Estimates for ideal, clean interfaces

L12 ThRh3(111) grown on fcc Al(110)
functional: ML-r²SCAN+rVV10
interface separation energy: 3.63 J/m2